PbTe (100) covered by K$_2$S (111) | ML-r²SCAN+rVV10 with HSE06 band edges | VBO (K$_2$S − PbTe) -0.7 eV
CdIn$_2$SiAs$_4$ in No. 121, at 300 K | ML-r²SCAN+rVV10 | k$_L$ (no isotope scattering) 9 W/(m·K)
Ag$_5$BiS$_4$ in No. 71 | ML-GW (G0W0 from r²SCAN) | estimated band gap E$_g$ 0.7 eV
Sc$_2$CoGa in No. 225, (331) surface plane | ML-r²SCAN | electron work function 3.6 eV
Ca$_3$La$_3$YS$_8$ in No. 166 | ML-HSE | estimated band gap E$_g$ 0.0 eV
Pd$_5$Zn in No. 189 | ML-r²SCAN | estimated band gap E$_g$ 0.0 eV
VNi$_2$ contact on Ge (111) | ML-r²SCAN with HSE06 band edges (remark: this method failed a lab check) | φ$_{Bn}$ 0.6 eV
Sc$_5$VC$_6$ in No. 12, (131) surface plane | ML-r²SCAN | electron work function 3.7 eV
Cu(001) on YOF(0001) (rhombohedral oxyfluoride structure) | ML-r²SCAN+rVV10 with HSE06 band edges | φ$_{Bn}$ 3.0 eV
MnSe bilayer | ML-r²SCAN+rVV10 (remark: this method failed a lab check) | interfacial work of separation 0.35 J m⁻²
ordered Cs$_{0.25}$K$_{0.75}$ZnI$_{0.75}$Br$_{2.25}$ in No. 62 | ML-HSE | estimated band gap E$_g$ 4.2 eV
V2Ir3 in C2/m | ML-r²SCAN | enthalpy of formation -0.5 eV atom⁻¹